Predictions of a model fitted to DFT for materials that may not exist (not first-principles results).

Q: What does ML-DFT-r2SCAN give for La$_{2}$Pd$_{5}$Cu$_{5}$ (Pmmm)?
A: The plasma energy ħω_p is 3.96 eV.

Task: estimate the ML-DFT-r2SCAN result for Sc$_{9}$AgAl$_{2}$ (P4/mmm).
Answer: plasma energy ħω_p 2.05 eV

Task: estimate the ML-DFT-r2SCAN result for Sr2Ca3Y5Ga5 (P-6m2).
Answer: ΔE$_{f}$ -0.42 eV per atom

Task: estimate the ML-r2SCAN+rVV10 with HSE06 band edges result for P-421m BaS3(001) on I4/mmm Ba2ZrO4(001).
Answer: valence-band offset (BaS$_{3}$ minus Ba$_{2}$ZrO$_{4}$) -1.09 eV

Task: estimate the ML-HSE06 + spin-orbit coupling result for the InGaAs (In content 81.25%)/In$_{0.5625}$Al$_{0.125}$Ga$_{0.3125}$As heterojunction grown on GaSb(110) (remark: this method failed a lab check).
Answer: valence-band offset (In$_{0.8125}$Ga$_{0.1875}$As minus In$_{0.5625}$Al$_{0.125}$Ga$_{0.3125}$As) 0.00 eV

Task: estimate the ML-r2SCAN+rVV10 result for TaH$_{6}$C$_{2}$O$_{2}$Cl$_{3}$ (P$\bar{1}$).
Answer: effective mass of holes 8.6 m₀

Task: estimate the ML model of the study of a defect (r2SCAN+rVV10, against HSE06's band edges) result for $\mathrm{Cl_{i}}$ in Cd$_{20}$Te$_{15}$S$_{3}$O$_{2}$ (P$\bar{4}$3m) (remark: further charges may be stable).
Answer: mid-gap defect formation energy in the most favourable chemical-potential limit 1.17 eV

Q: What does ML-DFT-r2SCAN give for a solid solution of cadmium in platinum at a temperature of 700 K?
A: The grain boundary segregation free energy is -0.20 eV.